Machine-learning estimates, not calculations

1. I4/m Nb5Te4(110) on Pm-3m ZrRu(110): ML-predicted r2SCAN+rVV10 work per unit area to separate the interface into two free surfaces 1.89 J/m^2
2. CoPt(100)/ThIr₅(10-10) interface: ML-predicted r2SCAN+rVV10 work per unit area to separate the interface into two free surfaces 4.1 J/m^2
3. BaCu₂O₂(100)/InGaO₃(0001) interface: ML-predicted r2SCAN+rVV10 work per unit area to separate the interface into two free surfaces 1.12 J/m^2
4. HoTl(111)/ZrB₁₂(111) interface: ML-predicted r2SCAN+rVV10 work per unit area to separate the interface into two free surfaces 3.7 J/m^2
5. Co₂Si(001)/cubic CdSe(110) interface: ML-predicted r2SCAN+rVV10 (remark: this method failed a lab check: work of separation) work per unit area to separate the interface into two free surfaces 1.63 J/m^2
6. Ir(100)/PbBr₂(001) interface: ML-predicted r2SCAN+rVV10 (remark: this method failed a lab check: work of separation) work per unit area to separate the interface into two free surfaces 1.25 J/m^2
7. Pbam Ti9Se2(100) on Pnma NiGe(101): ML-predicted r2SCAN+rVV10 work per unit area to separate the interface into two free surfaces 4.28 J/m^2
8. MnIr(112)/Tc(10-11) interface: ML-predicted r2SCAN+rVV10 work per unit area to separate the interface into two free surfaces 4.85 J/m^2
9. Ir₂P(100)/MgSe₂(100) interface: ML-predicted r2SCAN+rVV10 (remark: this method failed a lab check: work of separation) work per unit area to separate the interface into two free surfaces 2.35 J/m^2
10. LaYO₃(110)/SiC(111)A (F-43m) interface: ML-predicted r2SCAN+rVV10 work per unit area to separate the interface into two free surfaces 2.98 J/m^2
11. Cmcm TaB(111) on C2/c Ta2O5(100): ML-predicted r2SCAN+rVV10 (remark: this method failed a lab check: work of separation) work per unit area to separate the interface into two free surfaces 2.11 J/m^2
12. I41md TaP(103) on P-3m1 Co2AlSi2(0001): ML-predicted r2SCAN+rVV10 work per unit area to separate the interface into two free surfaces 2.32 J/m^2
13. WP₂(021)/In(001) interface: ML-predicted r2SCAN+rVV10 work per unit area to separate the interface into two free surfaces 1.33 J/m^2
14. Cmcm ScSi(010) on C2/m Ga2O3(100): ML-predicted r2SCAN+rVV10 (remark: this method failed a lab check: work of separation) work per unit area to separate the interface into two free surfaces 1.25 J/m^2
15. Ba₂NF(10-14)/PrOBr(001) interface: ML-predicted r2SCAN+rVV10 work per unit area to separate the interface into two free surfaces 0.4 J/m^2
16. AlB₂(10-12)/Mo₂N(001) interface: ML-predicted r2SCAN+rVV10 work per unit area to separate the interface into two free surfaces 3.38 J/m^2
17. LiF(100)/CuGaSe₂(110) interface: ML-predicted r2SCAN+rVV10 work per unit area to separate the interface into two free surfaces 0.2 J/m^2
18. Pnnm PtGe2(010) on Pm-3m Ti3AlC(110): ML-predicted r2SCAN+rVV10 work per unit area to separate the interface into two free surfaces 4 J/m^2
19. I4/mmm In(110) on P-6m2 TaN(11-20): ML-predicted r2SCAN+rVV10 work per unit area to separate the interface into two free surfaces 2.37 J/m^2
20. Cu₃TaTe₄(110)/AlF₃(01-12) interface: ML-predicted r2SCAN+rVV10 work per unit area to separate the interface into two free surfaces 0.36 J/m^2
21. P-3m1 MgBr2(0001) on P2/c LuTaO4(010): ML-predicted r2SCAN+rVV10 work per unit area to separate the interface into two free surfaces 0.25 J/m^2
22. Ce(111) deposited on YVO₄(100): ML-predicted r2SCAN+rVV10 (remark: this method failed a lab check: a work of adhesion's change between two substrates) reversible work per unit area to separate the interface into two free surfaces 1.76 J/m^2
23. WSi₂(001)/BeSe(110) interface: ML-predicted r2SCAN+rVV10 (remark: this method failed a lab check: work of separation) work per unit area to separate the interface into two free surfaces 0.77 J/m^2
24. Ti₅Te₄(100)/NdMg₂(110) interface: ML-predicted r2SCAN+rVV10 work per unit area to separate the interface into two free surfaces 1.14 J/m^2